Surrogate-model predictions

Calculations on a C atom at an interstitial site beside a Bi_Ge substitution in germanium with ML-HSE06 yield a reaction energy gain for Bi_Ge(+1) + C_i(-1) + e⁻ → Bi_Ge–C_i(-1) of 0.73 eV.
Calculations on interstitial Cr next to interstitial F in baddeleyite (ZrO2) with surrogate HSE06 yield a binding energy (Fermi level at the host's own trapped hole's level) of 0 eV.
With ML-estimated HSE06, we obtain for a complex of scandium in place of one titanium atom and yttrium on the titanium site in rutile TiO2 a binding energy of the -2 complex of -0.11 eV.
With ML-HSE06, we obtain for the Hf_Si-Li_Si complex in α-quartz SiO2 a binding energy (positive if they attract) (Hf_Si(0) + Li_Si(-2) → Hf_Si–Li_Si(-2)) of 0.77 eV.
With ML-predicted HSE06, we obtain for Fe at a Zr site next to a Li_Zr substitution in HfZrO4 (space group Pc) (an ordered alloy) an association energy for Fe_Zr(+1) + Li_Zr(+1) → Fe_Zr–Li_Zr(+2) of 0.37 eV.
Calculations on the 1NN complex of one Ge atom in place of a host Zn atom with substitutional Ag on the Zn site in crystalline InGaZnO4, with Ga and Zn ordered in rows with estimated HSE06 yield a fixed-charge binding energy for Ag_Zn(0) + Ge_Zn(+2) → Ag_Zn–Ge_Zn(+2) of 0.17 eV.
Calculations on Ag on Si's site next to Sn on C's site in 3C-SiC with surrogate HSE06 yield a binding energy of the neutral pair of 1.93 eV.
Calculations on the first-neighbour pair formed by substitutional Be on the Ga site and one Cu atom in an interstitial position in monoclinic Ga2O3 with surrogate HSE06 yield a charge-conserving binding energy for Be_Ga(0) + Cu_i(+2) → Be_Ga–Cu_i(+2) of 1 eV.
With ML-estimated HSE06, we obtain for the nearest-neighbour pair of a vacancy left by a missing Al atom and Li on the Al sublattice in zinc-blende AlAs a binding energy of the complex formed via Li_Al(0) + v_Al(0) → Li_Al–v_Al(0) of 0.98 eV.
With ML-HSE06, we obtain for a nearest-neighbor pair of a Si_Zn substitution and phosphorus substituting for tellurium in ZnTe (space group F-43m) an energy lowering upon pairing, P_Te(-1) + Si_Zn(+2) → P_Te–Si_Zn(+1) of 1.03 eV.
Calculations on a defect pair of the vanadium interstitial and the carbon interstitial in monoclinic hafnium oxide with surrogate HSE yield a binding energy of the complex (Fermi energy at mid-gap, positive if bound) of 1.17 eV.
With ML-HSE06, we obtain for La at a site normally held by Al directly beside Ta on the Al sublattice in α-Al2O3 a charge-conserving binding energy for La_Al(+1) + Ta_Al(+2) → La_Al–Ta_Al(+3) of -0.25 eV.
With ML-estimated HSE06, we obtain for Si on As's site next to interstitial Li in zinc-blende GaAs a binding energy (positive if they attract) (between neutral defects) of 1.72 eV.
Calculations on a nearest-neighbor pair of a Re_Ga substitution and Mg in place of one Ga atom in wurtzite GaN with surrogate HSE06 yield an energy released by the reaction Mg_Ga(-1) + Re_Ga(+2) → Mg_Ga–Re_Ga(+1) of 1.02 eV.
With ML-estimated HSE06, we obtain for Be in place of one Ga atom paired with a vacant P site in zinc-blende GaP (space group F-43m) a binding energy for E_F pinned at mid-gap of 0.83 eV.
Calculations on Sn on Ge's site next to Te on O's site in alpha-quartz GeO2 (space group P3121) with estimated HSE06 yield a pair binding energy (Sn_Ge(+1) + Te_O(+3) → Sn_Ge–Te_O(+4)) of 0.99 eV.
With estimated HSE06, we obtain for the Ca_In-Be_i pair in bixbyite In2O3 (space group Ia-3) a binding energy for all-neutral constituents of 3.24 eV.
Calculations on a Na atom occupying a Ga site paired with P substituting for Ga in zinc-blende GaSb with ML-HSE06 yield a binding energy (Fermi level at the valence band's top) of 0.94 eV.
With ML-estimated HSE06, we obtain for Cl substituting for Si beside Be replacing a Si atom in silicon a pair binding energy (Be_Si(-2) + Cl_Si(+3) → Be_Si–Cl_Si(+1)) of 3.06 eV.
Calculations on Fe at a site normally held by Zn adjacent to the Cl_S substitutional defect in zinc-blende ZnS (space group F-43m) with ML-predicted HSE06 yield a binding energy of the complex formed via Cl_S(+1) + Fe_Zn(-1) → Cl_S–Fe_Zn(0) of 0.86 eV.
Calculations on Lu at a La site paired with a Sr_Al substitution in rhombohedral perovskite LaAlO3 with ML-estimated HSE06 yield a charge-neutral pair binding energy of 0.39 eV.
Calculations on aluminum on the zirconium site paired with a Mn_i interstitial in zircon, ZrSiO4 with ML-HSE06 yield a stabilization energy of the pair in Al_Zr(-1) + Mn_i(+1) → Al_Zr–Mn_i(0) of 1.2 eV.
With estimated HSE06, we obtain for Ni at an interstitial site next to the Na-on-Y substitution in cubic Y2O3 (space group Ia-3) a binding energy associated with Na_Y(-2) + Ni_i(+1) → Na_Y–Ni_i(-1) of 1.17 eV.
Calculations on the nearest-neighbour configuration of a single Li atom replacing In and Hf occupying one In site in zinc-blende InP (space group F-43m) with ML-estimated HSE06 yield an equilibrium binding energy at the conduction band's bottom of 0.65 eV.